Task: estimate the ML-DFT-r2SCAN result for tetragonal Sn4MgY in I4/mcm.
Answer: formation energy -0.3 eV/atom

Q: What does ML-DFT-r2SCAN give for orthorhombic BeGdCsTe3 in Cmcm?
A: The formation energy is -1.3 eV/atom.

Q: What does ML-DFT-r2SCAN give for orthorhombic YScO3 in Pna2_1?
A: The formation energy is -3.8 eV/atom.

Q: What does ML-DFT-r2SCAN give for hexagonal Pd2B in P-62m?
A: The formation energy is -0.2 eV/atom.

Q: What does ML-DFT-r2SCAN give for trigonal Cu2Ga2MgSr in P-3m1?
A: The formation energy is -0.3 eV/atom.

Task: estimate the ML-r2SCAN+rVV10 result for monoclinic GaZnAsS in C2/m.
Answer: formation energy -0.6 eV/atom

Q: What does ML-DFT-r2SCAN give for Mg2Mn3CrS8 in C2/m?
A: The formation energy is -1.1 eV/atom.

Task: estimate the ML-DFT-r2SCAN result for tetragonal Ga2In5Mg in I4/mmm.
Answer: formation energy 0.1 eV/atom